Estimates from a network trained on simulations for possibly hypothetical materials (not first-principles results).

When La1 Ni1 Si2 [Pm, #6] is calculated with ML-r2SCAN+rVV10, the LSPR quality factor −ε′/ε″ (λ = 633 nm) is 0.01. We ran ML-DFT (r2SCAN) on Au3 Ga8 Ir2 [Cmmm, #65] and found that its LSPR quality factor −ε′/ε″ (λ = 633 nm) is 0.40. We ran ML-DFT (r2SCAN) on Ge2 O1 Rh1 Y1 [P4/nmm, #129] and found that its LSPR quality factor −ε′/ε″ (λ = 633 nm) is 0.03. When Li8 Nb1 Ni3 Pd2 [P-1, #2] is calculated with ML-DFT (r2SCAN), the LSPR quality factor −ε′/ε″ (λ = 633 nm) is 0.24. We ran ML-r2SCAN+rVV10 on Pb1 Se8 Zr4 [R-3m, #166] and found that its LSPR quality factor −ε′/ε″ (λ = 633 nm) is 0.00. We ran ML-r2SCAN+rVV10 on Bi8 Cu1 Pd3 Sr2 [Pmmm, #47] and found that its LSPR quality factor −ε′/ε″ (λ = 633 nm) is 0.45. We ran ML-DFT (r2SCAN) on Ti4Nb4Ru [Fmmm] and found that its LSPR quality factor −ε′/ε″ (λ = 633 nm) is 0.18. We ran ML-DFT (r2SCAN) on Au3 Ba2 Mg4 Sn1 [P6_3/mmc, #194] and found that its LSPR quality factor −ε′/ε″ (λ = 633 nm) is 0.52. When Pd1 Pt2 Sr1 Ti1 [I-4m2, #119] is calculated with ML-DFT (r2SCAN), the LSPR quality factor −ε′/ε″ (λ = 633 nm) is 0.00. We ran ML-DFT (r2SCAN) on Mg1 Pt9 Zr2 [P4/mmm, #123] and found that its LSPR quality factor −ε′/ε″ (λ = 633 nm) is 0.00. We ran ML-DFT (r2SCAN) on Co2 Cu4 In1 Sc1 [R-3m, #166] and found that its LSPR quality factor −ε′/ε″ (λ = 633 nm) is 0.25. We ran ML-DFT (r2SCAN) on Ge1 P2 Pd8 [C2/m, #12] and found that its LSPR quality factor −ε′/ε″ (λ = 633 nm) is 0.14. When Ag2 Ba1 Mg2 O2 [R-3m, #166] is calculated with ML-DFT (r2SCAN), the LSPR quality factor −ε′/ε″ (λ = 633 nm) is 0.49. When Co1 Ir3 V2 [R-3m, #166] is calculated with ML-DFT (r2SCAN), the LSPR quality factor −ε′/ε″ (λ = 633 nm) is 0.07. We ran ML-r2SCAN+rVV10 on La4 Pt3 Te1 [P6_3/mmc, #194] and found that its LSPR quality factor −ε′/ε″ (λ = 633 nm) is 0.42. We ran ML-DFT (r2SCAN) on Zr6PdN2 [P-62m] and found that its LSPR quality factor −ε′/ε″ (λ = 633 nm) is 0.09.